Neither calculated nor measured, every value below is a machine-learned model's estimate of what the named method would find. Some random noise has been added.

For Au_{i}–Mn_{Ge} in zinc-blende Si0.5Ge0.5 (F-43m, #216, atomically ordered alloy), we find the ML-estimated HSE06 hybrid DFT complex binding energy (neutral defects, > 0 is attractive) to be 1.3 eV.
When the Cr-Ru pair (Cr(Si)–Ru(i)) in Si (elemental silicon) is treated with ML-estimated HSE06 hybrid DFT, the binding energy for neutral defects (energy released on pairing) is 2.0 eV.
The ML-estimated HSE06 hybrid DFT number for the binding energy (positive if they attract) (between neutral defects) of a defect pair of a substitutional Zn dopant and a substitutional Cd dopant in diamond-cubic Ge is 0.7 eV.
The binding energy (positive if they attract) (between neutral defects) for a complex of a substitutional selenium atom and a nickel interstitial defect (Se<sub>Si</sub>–Ni<sub>i</sub>) in Si, according to ML-estimated HSE06 hybrid DFT, is 0.5 eV.
The ML-estimated HSE06 hybrid DFT data give the binding energy (positive if they attract) (between neutral defects) for the Cr–H complex (Cr_Ge–Hᵢ) in zincblende Si₀.₅Ge₀.₅ (F4̄3m, no. 216, ordered arrangement of the alloy atoms) as about 2.1 eV.
Entry for Au on Ge's site next to Mg on Ge's site in diamond-cubic Ge (Fd-3m): ML-estimated HSE06 hybrid DFT binding energy of the complex for neutral defects (positive means attraction) = 1.24 eV.
